Estimates, from a fitted model

Table. ML-estimated heat of formation [eV/atom].
Y2Ti2Te7: -1.1
Ni2.94Mg0.06O1.95: -0.9
Ta2NiTe2S4: -0.78
CaCo: 0.02
KBrCl2O2: -0.75
MgZrF6: -4.0
Zr2Y2O7 (Fd-3m): -3.8
Ti2O: -2.0
Zr0.85Hf0.15S2: -1.8
CdMo2: 0.16
BaLi0.95Rb0.05F2.8O0.1: -3.8
Ag2C2H2O5: -0.9
Y7Pd10: -0.9
CdC2: 0.65
Cs4BiPbBr9: -1.5
YbAl: -0.41
TiAl5: -0.28
MgTeI2Cl2: -1.0
Ca0.33Fe0.67O: -2.1
L21 Ni2MnSi: -0.44
ONi3: -0.45
YbNdSiO5: -3.6
SiAl2Cu: -0.11
Ca3SbCl3: -2.2